At the ML-r²SCAN+rVV10 level, the (1 1 0) surface plane of Hg₃Sb₂ (#12) shows a γ_surf of 0.38 J/m².